A fitted model's guesses for possibly hypothetical materials (not calculations)

MnBAsO6 [Pbcn, no. 60], (0 0 1) surface plane
functional: ML-r2SCAN+U
predicted E_gap at the surface: 1.31 eV

Ca2Ir4Ge3Sb [P-4m2, no. 115]
functional: ML-r2SCAN meta-GGA
spectral reflectance R(λ) at 450 nm: 45.7 %

BaAgVSe4 [P3, no. 143]
functional: ML-r2SCAN+rVV10 shifted to the HSE06 gap
ideal PCE at 0.5 μm absorber thickness (direct transitions only): 24.2 %

Ca2HfNi3 [Cmmm]
functional: ML-r2SCAN meta-GGA
Pugh's ratio B/G: 2.04

MnRh4CuGa2 [P4/mmm, no. 123]
functional: ML-r2SCAN meta-GGA
elastic anisotropy (universal index): 0.90

Ag2BiSbW4O17 [P-1, no. 2]
functional: ML-r2SCAN meta-GGA
total infrared absorption intensity: 27704 km/mol

ScIn4Ni4IrO13 [P1, no. 1]
functional: ML-r2SCAN+U and HSE06
energy-harvesting figure of merit FOM_max: 2.70 GPa

BaAgCd2 [P63mc, no. 186]
functional: ML-r2SCAN+rVV10
λ × ρ_0: 18.1 ×10⁻¹⁶ Ω m²

Cr5O2(VO4)2 [P-1]
functional: ML-r2SCAN+U shifted to the HSE06 gap
optical birefringence (λ → ∞): 0.100

HfO(C2O4) [Pnna]
functional: ML-r2SCAN+rVV10
predicted minimum direct energy gap: 3.51 eV

Mg3Cu4 [I4/mmm]
functional: ML-r2SCAN meta-GGA
worst-axis resistivity scaling figure of merit ρ_0 × λ: 9.8 ×10⁻¹⁶ Ω m²

La3SiGe2Au3 [I4/mmm]
functional: ML-r2SCAN meta-GGA
Fermi-level density of states: 0.317 per eV per atom